Estimates, from a fitted model

For each compound: ML-estimated melting point [K]; ML-estimated Debye temperature Θ_D [kelvin]; ML-estimated atomic volume [Å³]
Mg0.91Zn0.09SiN2, 2062 870 10.64
LaLi2, 711 200 27.2
Rb5CoSb2Br13, 756 130 34.4
Cs3EuCl6, 968 130 38.3
AlCo3, 1536 420 11.65
K5Ca2Br9, 934 170 35.2
CaSn2, 1069 230 29.1
InPW3Se10, 1250 180 23.6
DyRhO3, 2045 420 11.38
BiAsTeS2, 818 190 26.0
Rb2RuBr6, 759 120 31.6
K2TcBr6, 856 140 31.2
Nb2Se2O9, 1039 340 14.10
IO, 456 150 23.6
BaIn2GeSe6, 1162 190 28.4
Lu8RuIn3, 1517 210 25.3
YPSe2, 1382 230 24.0
Al0.71B0.29N, 2078 1000 9.35
Ba3PN, 1321 180 29.9
C14H16CuF12Ag2O2 (space group Pna21), 395 230 10.80
HoP3, 1526 340 19.20
TaAg, 1789 270 17.40
Ca3CoPd5, 1338 250 18.38
Ag3Bi, 819 160 19.88
TiRu3O8, 1701 570 10.55
La3Ta2N5Te2, 1986 300 18.65
SFe2, 1279 370 12.85
Rb3LuCl6, 1094 160 33.9
VAl2, 1702 600 14.70
AgGe, 695 230 18.53
CsHf9SeSN13, 2505 380 14.58
Mg2Cd, 786 280 21.7